Surrogate-model predictions for real and hypothetical materials (not first-principles results).

(001) C4H2OS4 surface (space group P21/c), from the bulk band edges; ML-HSE06; ionization potential 6.0 eV
(101) RbAgO surface (space group Pnma), from the bulk band edges; ML-r²SCAN; ionization potential 2.9 eV
(010) LaBiO4 surface (space group P2/c), from the bulk band edges; ML-r²SCAN; ionization potential 7.4 eV
(100) K6Ca3Al2As4P2 surface (space group C2/c), from the bulk band edges; ML-r2SCAN+rVV10; ionization potential 2.2 eV
(11-23) YTmH2O2 surface (space group R-3m), from the bulk band edges; ML-HSE06 (remark: 4f levels left out); ionization potential 5.9 eV
(101) Bi8SiF6 surface (space group P422), from the bulk band edges; ML-r²SCAN; ionization potential 4.7 eV
(0001) Fe2WO6 surface (space group P-31m), from the bulk band edges; ML-r²SCAN; ionization potential 8.1 eV
(110) AgBSe2 surface (space group I-42d), from the bulk band edges; ML-HSE06; ionization potential 5.7 eV
(30-1) Mg7Al22O40 surface (space group C2), from the bulk band edges; ML-HSE06; ionization potential 7.8 eV
(01-11) Li3Pu2Br3Cl4O11 surface (space group R-3c), from the bulk band edges; ML-HSE06; ionization potential 7.8 eV
(101) Dy3H20C14N3O20 surface (space group Pnma), from the bulk band edges; ML-r2SCAN+rVV10 (remark: 4f levels left out); ionization potential 6.9 eV
(112) Rb2PoCl6 surface (space group P4/mnc), from the bulk band edges; ML-HSE06; ionization potential 7.4 eV
(100) MgIn2O4 surface (space group Fd-3m), from the bulk band edges; ML-HSE06; ionization potential 7.1 eV
(11-1) Sc2O3 surface (space group P21/c), from the bulk band edges; ML-HSE06; ionization potential 7.4 eV
(100) Sr8LaAl2AgSb2O18 surface (space group C2), from the bulk band edges; ML-r²SCAN; ionization potential 3.8 eV
B4TiS8 (space group C2/m), (71-1) surface, from the bulk band edges; ML-r²SCAN; ionization potential 6.1 eV
(001) Al3SbP2 surface (space group I-4m2), from the bulk band edges; ML-HSE06; ionization potential 5.8 eV
(10-14) YBiB2O6 surface (space group R-3c), from the bulk band edges; ML-r2SCAN+U; ionization potential 6.5 eV
(100) La3Cr3WS2O18 surface (space group P-4), from the bulk band edges; ML-r2SCAN+U; ionization potential 5.7 eV
(11-1) C7H4BrNO3 surface (space group P21/c), from the bulk band edges; ML-r2SCAN+rVV10; ionization potential 6.2 eV
(103) AgScO2 surface (space group I41/amd), from the bulk band edges; ML-r²SCAN; ionization potential 4.8 eV
C26H36B10O8 (space group P-1), (112) surface, from the bulk band edges; ML-HSE06; ionization potential 6.6 eV
(11-20) Sr3NiNb2O9 surface (space group P-3m1), from the bulk band edges; ML-r2SCAN+U; ionization potential 6.4 eV
(010) Sr2TiTe4 surface (space group Pnma), from the bulk band edges; ML-r2SCAN+rVV10; ionization potential 5.3 eV